{"compound": "trigonal NaSc₂AsS₂", "space_group": "P3̄m1", "system": "(011̄2) slab", "method": "ML-r2SCAN+rVV10", "VBM depth below vacuum [eV]": 4.51}